Neural-network predictions for real and hypothetical materials

We ran ML-DFT (r2SCAN) on a-Zn$_{0.48}$In$_{0.21}$Ti$_{0.19}$Ga$_{0.12}$O$_{1.355}$ (remark: a learned potential made the glass) and found that its DC dielectric constant is 16.3.
We ran ML-DFT (r2SCAN) on a-La$_{0.55}$Hf$_{0.37}$Pb$_{0.08}$O$_{1.645}$ (remark: a learned potential made the glass) and found that its DC dielectric constant is 23.6.
We ran ML-DFT (r2SCAN) on a-Si$_{0.52}$Al$_{0.29}$Y$_{0.19}$O$_x$N$_y$ (N/(N+O) = 0.5) (remark: a learned potential made the glass) and found that its DC dielectric constant is 10.5.
When a-Ta$_{0.87}$Ba$_{0.09}$Ga$_{0.04}$O$_{2.325}$ is calculated with ML-DFT (r2SCAN) (remark: a learned potential made the glass), the DC dielectric constant is 18.1.
We ran ML-DFT (r2SCAN) on a-Hf$_{0.38}$Al$_{0.29}$Ti$_{0.2}$La$_{0.13}$O$_{1.79}$ (remark: a learned potential made the glass) and found that its DC dielectric constant is 18.4.
We ran ML-DFT (r2SCAN) on a-Al$_{0.83}$B$_{0.17}$O$_x$N$_y$ (N/(N+O) = 0.29) (remark: a learned potential made the glass) and found that its DC dielectric constant is 8.3.
When amorphous Ga46La32P22 oxide is calculated with ML-DFT (r2SCAN) (remark: a learned potential made the glass), the DC dielectric constant is 13.2.
We ran ML-DFT (r2SCAN) on amorphous Zr73Ba27 oxide (remark: a learned potential made the glass) and found that its DC dielectric constant is 19.7.
When amorphous Y43Hf37Zn20 oxide is calculated with ML-DFT (r2SCAN) (remark: a learned potential made the glass), the DC dielectric constant is 18.7.
When a-Al$_{0.55}$Si$_{0.3}$Sn$_{0.15}$O$_{1.725}$ is calculated with ML-DFT (r2SCAN) (remark: a learned potential made the glass), the DC dielectric constant is 7.8.
We ran ML-DFT (r2SCAN) on a-Sr$_{0.8}$Mg$_{0.2}$O$_x$N$_y$ (N/(N+O) = 0.65) (remark: a learned potential made the glass) and found that its DC dielectric constant is 15.5.
When a-Te$_{0.69}$W$_{0.31}$O$_{2.31}$ is calculated with ML-DFT (r2SCAN) (remark: a learned potential made the glass), the DC dielectric constant is 24.0.
When amorphous Si92Mg8 oxynitride with 40% N is calculated with ML-DFT (r2SCAN) (remark: a learned potential made the glass), the DC dielectric constant is 6.20.
When P15.4Hf11.7Ti3.7O69.2 glass is calculated with ML-DFT (r2SCAN) (remark: a learned potential made the glass), the DC dielectric constant is 9.4.
When a-Ge$_{0.74}$Si$_{0.15}$Hf$_{0.06}$Te$_{0.05}$O$_2$ is calculated with ML-DFT (r2SCAN) (remark: a learned potential made the glass), the DC dielectric constant is 6.21.
When a-Nb$_{0.62}$Si$_{0.38}$O$_{2.31}$ is calculated with ML-DFT (r2SCAN) (remark: a learned potential made the glass), the DC dielectric constant is 12.0.